compound; symmetry; system; method; remark; result
V (110)–B₂O₃ (01−11) interface; -; -; ML-r2SCAN+rVV10; this method failed a lab check; work of separation (WoS) 1.12 J m-2
rhombohedral Al₂O₃ (01-12) with a hexagonal Mg (0001) overlayer, coincidence cell 2; -; -; ML-r2SCAN+rVV10; this method failed a lab check; work of interfacial separation 0.89 J m-2
YVO4; Cmcm; Mo on V's site, in the growth that favours it most; ML-r2SCAN with HSE06 band edges; further charges may be stable; defect formation energy E^f for a mid-gap Fermi level -0.74 eV
In₂Te₄Zn; P-42m; -; ML-r2SCAN and r2SCAN+rVV10; -; high-frequency dielectric constant 8.7